Machine-learning estimates, not calculations

compound & space group & system & theory & remark & result \\
\hline
InGaZnO4 & P2/m & nearest-neighbor pair of a Sn atom occupying a Ga site and Sb replacing a Zn atom, an ordered alloy & ML-estimated HSE06 & shallow levels aren't counted & location of ε(+4/+2) above the valence band edge 1.73 eV \\
monoclinic HfO2 & - & Cd_Hf-O_i pair & ML-HSE06 & shallow levels aren't counted & location of ε(+1/0) above the valence band edge 0.7 eV \\
Hf0.5Zr0.5O2 in hafnia's polar orthorhombic form, with Hf and Zr in alternate (001) planes & - & 1NN complex of the F_O substitutional defect with B on the Hf sublattice & ML-HSE06 & shallow levels aren't counted & transition level above valence band (+1/0) 0.88 eV \\
α-quartz SiO2 & - & nearest-neighbor pair of yttrium replacing a silicon atom and an Al_Si substitution & ML-HSE06 & shallow levels aren't counted & thermodynamic charge transition level (+2/+1) from the valence band 0.21 eV \\
β-Si3N4 & - & one K atom in place of a host Si atom and a single Sn atom replacing Si side by side & surrogate HSE06 & shallow levels aren't counted & ε(+1/0) referenced to the valence band edge 0.94 eV \\
3C-SiC & - & single N atom replacing C directly beside H at a site normally held by C & surrogate HSE06 & shallow levels aren't counted & thermodynamic charge transition level (+2/+1) from the valence band 0.24 eV \\
monoclinic ZrO2 & - & As-on-O substitution immediately neighbouring N at a site normally held by O & ML-predicted HSE06 & shallow levels aren't counted & ε(+2/+1) − E_V 2.71 eV \\
beta-Ga2O3 & - & Na on Ga's site next to Zr on Ga's site & surrogate HSE06 & shallow levels aren't counted & transition level above valence band (0/-1) 1.02 eV \\
bromellite (BeO) & - & La on Be's site next to Mg on Be's site & estimated HSE06 & shallow levels aren't counted & (+1/-1) level measured from the valence band maximum 7.79 eV \\
silicon & - & Mn on the Si sublattice directly beside interstitial Mn & ML-predicted HSE06 & shallow levels aren't counted & transition level above valence band (+1/0) 0.79 eV \\
2H-WSe2 & P63/mmc & nearest-neighbor pair of Cu in place of one W atom and Cl in place of one Se atom & surrogate HSE06 & shallow levels aren't counted & transition level above valence band (0/-1) 0.46 eV \\
α-quartz GeO2 & P3121 & vacant Ge site adjacent to the Cu-on-Ge substitution & ML-estimated HSE06 & shallow levels aren't counted & ε(-1/-2) above the valence band maximum 3.74 eV \\
α-Al2O3 & R-3c & C atom at an interstitial site paired with an extra, interstitial Cl atom & estimated HSE06 & shallow levels aren't counted & ε(-1/-3) referenced to the valence band edge 5.98 eV \\
rutile TiO2 & - & Ga on Ti's site next to interstitial Be & ML-estimated HSE06 & shallow levels aren't counted & +2/+1 level, VBM-referenced 0.24 eV \\